Learned estimates of DFT results for real and hypothetical materials (not calculations).

When glassy Ti0.18In0.06Sb0.05Se0.71 is calculated with ML-r2SCAN+rVV10 (remark: a learned potential made the glass), the density ρ is 4.66 g/cm^3.

When amorphous Ba36In33Zn31 oxide is calculated with ML-r2SCAN+rVV10 (remark: a learned potential made the glass), the density ρ is 5.91 g/cm^3.

We ran ML-r2SCAN+rVV10 on glassy hafnium phosphorus oxynitride (P/(Hf+P) = 0.21, N/(N+O) = 0.5) (remark: a learned potential made the glass) and found that its density ρ is 8.63 g/cm^3.

We ran ML-r2SCAN+rVV10 on glassy Hf0.49Sr0.26Ti0.25O1.74 (remark: a learned potential made the glass) and found that its density ρ is 6.71 g/cm^3.

When melt-quenched amorphous Fe0.58Co0.25Zr0.17 is calculated with ML-r2SCAN (remark: a learned potential made the glass), the density ρ is 7.72 g/cm^3.

We ran ML-r2SCAN+rVV10 on amorphous Sc55Si45 oxynitride with 79% N (remark: a learned potential made the glass) and found that its density ρ is 3.45 g/cm^3.

We ran ML-r2SCAN+rVV10 on glassy Ca0.56Si0.44O1.44 (remark: a learned potential made the glass) and found that its density ρ is 2.86 g/cm^3.

We ran ML-r2SCAN on melt-quenched amorphous Co0.75Cr0.1Si0.02P0.13 (remark: a learned potential made the glass) and found that its density ρ is 8.05 g/cm^3.

When melt-quenched amorphous Fe0.46Nb0.17B0.37 is calculated with ML-r2SCAN (remark: a learned potential made the glass), the density ρ is 7.25 g/cm^3.

We ran ML-r2SCAN+rVV10 on glassy Ti0.43Nb0.32Al0.14Si0.11O2.09 (remark: a learned potential made the glass) and found that its density ρ is 3.86 g/cm^3.

When amorphous Ge43Te27Sb30 is calculated with ML-r2SCAN+rVV10 (remark: a learned potential made the glass), the density ρ is 5.70 g/cm^3.

When glassy Ge0.25As0.13Se0.62 is calculated with ML-r2SCAN+rVV10 (remark: a learned potential made the glass), the density ρ is 4.23 g/cm^3.

We ran ML-r2SCAN on melt-quenched amorphous Al0.61Nb0.13P0.26 (remark: a learned potential made the glass) and found that its density ρ is 3.84 g/cm^3.

We ran ML-r2SCAN on melt-quenched amorphous Bi0.76W0.24 (remark: a learned potential made the glass) and found that its density ρ is 9.44 g/cm^3.

We ran ML-r2SCAN+rVV10 on glassy Ge0.51Zn0.39Ta0.1O1.66 (remark: a learned potential made the glass) and found that its density ρ is 5.21 g/cm^3.

When melt-quenched amorphous Fe0.73Si0.18B0.09 is calculated with ML-r2SCAN (remark: a learned potential made the glass), the density ρ is 6.91 g/cm^3.

When amorphous K71Si27W2 oxide is calculated with ML-r2SCAN+rVV10 (remark: a learned potential made the glass), the density ρ is 2.88 g/cm^3.

We ran ML-r2SCAN+rVV10 on glassy Ge0.12Te0.83S0.05 (remark: a learned potential made the glass) and found that its density ρ is 5.43 g/cm^3.

We ran ML-r2SCAN+rVV10 on glassy Al0.72Ga0.28O1.5 (remark: a learned potential made the glass) and found that its density ρ is 3.77 g/cm^3.

When glassy Si0.91Bi0.09O1.96 is calculated with ML-r2SCAN+rVV10 (remark: a learned potential made the glass), the density ρ is 2.75 g/cm^3.

When glassy Zn0.65Si0.28In0.07O1.32 is calculated with ML-r2SCAN+rVV10 (remark: a learned potential made the glass), the density ρ is 4.59 g/cm^3.

We ran ML-r2SCAN+rVV10 on glassy Hf0.38B0.28Pb0.23P0.11O1.69 (remark: a learned potential made the glass) and found that its density ρ is 6.70 g/cm^3.

When glassy Ti0.63Ta0.37O2.19 is calculated with ML-r2SCAN+rVV10 (remark: a learned potential made the glass), the density ρ is 5.61 g/cm^3.

We ran ML-r2SCAN+rVV10 on amorphous Ge45Ta12S43 (remark: a learned potential made the glass) and found that its density ρ is 4.68 g/cm^3.